Values estimated by a neural network (not simulated directly):

[ML-r²SCAN] orthorhombic Ti5P4N [#71]: width of the energy range where the principal components of Re ε differ in sign = 0.000 eV
[ML-r²SCAN] monoclinic ruthenium silicide RuSi3 [#4]: width of the energy range where the principal components of Re ε differ in sign = 0.000 eV
[ML-r²SCAN] tetragonal intermetallic SrIn2Ga2 [#139]: width of the energy range where the principal components of Re ε differ in sign = 0.239 eV
[ML-r²SCAN] tetragonal intermetallic SrYCu [#107]: width of the energy range where the principal components of Re ε differ in sign = 0.000 eV
[ML-r²SCAN] tetragonal lanthanum cobalt gallium germanide La2Co4Ga3Ge [#115]: width of the energy range where the principal components of Re ε differ in sign = 0.000 eV
[ML-r²SCAN] tetragonal intermetallic Ti4MnAl3 [#123]: width of the energy range where the principal components of Re ε differ in sign = 0.000 eV
[ML-r²SCAN] monoclinic Hf2Zr8Sc8Zn2Sn [#8]: width of the energy range where the principal components of Re ε differ in sign = 0.000 eV
[ML-r²SCAN] orthorhombic sodium zinc oxide Na3Zn2O4 [#58]: width of the energy range where the principal components of Re ε differ in sign = 0.164 eV
[ML-r²SCAN] tetragonal intermetallic Mg2CuSn3 [#123]: width of the energy range where the principal components of Re ε differ in sign = 0.000 eV
[ML-r²SCAN] orthorhombic yttrium copper indium boride Y2Cu4InB3 [#62]: width of the energy range where the principal components of Re ε differ in sign = 0.000 eV
[ML-r²SCAN] tetragonal intermetallic CaFe4Ga2 [#136]: width of the energy range where the principal components of Re ε differ in sign = 0.000 eV
[ML-r²SCAN] Sc4Co5Ga [P4/mmm]: width of the energy range where the principal components of Re ε differ in sign = 0.000 eV
[ML-r²SCAN] tetragonal intermetallic YPtFe2In [#119]: width of the energy range where the principal components of Re ε differ in sign = 0.000 eV
[ML-r²SCAN] Rh5Si3 [P63/mcm]: width of the energy range where the principal components of Re ε differ in sign = 0.000 eV
[ML-r²SCAN] Hf2Ta5GeW4 [Cmcm]: width of the energy range where the principal components of Re ε differ in sign = 0.000 eV
[ML-r²SCAN] tetragonal intermetallic Zr2Ag3Ga4Al [#115]: width of the energy range where the principal components of Re ε differ in sign = 0.000 eV
[ML-r²SCAN] ScPd4Ga3 [P4/mmm]: width of the energy range where the principal components of Re ε differ in sign = 0.000 eV
[ML-r²SCAN] tetragonal intermetallic Zr2NiAu3Al4 [#115]: width of the energy range where the principal components of Re ε differ in sign = 0.000 eV
[ML-r²SCAN] trigonal intermetallic Y2Ag6In [#164]: width of the energy range where the principal components of Re ε differ in sign = 0.000 eV
[ML-r2SCAN+U] tetragonal titanium vanadium nickel oxide TiV4Ni2O9 [#139]: width of the energy range where the principal components of Re ε differ in sign = 0.002 eV
[ML-r²SCAN] orthorhombic intermetallic La2In4Zn3 [#69]: width of the energy range where the principal components of Re ε differ in sign = 0.000 eV
[ML-r²SCAN] orthorhombic nickel copper arsenide Ni5CuAs2 [#71]: width of the energy range where the principal components of Re ε differ in sign = 0.000 eV
[ML-r²SCAN] Sc6Co2Al [Immm]: width of the energy range where the principal components of Re ε differ in sign = 0.000 eV
[ML-r²SCAN] LaBiGa [Pc]: width of the energy range where the principal components of Re ε differ in sign = 0.000 eV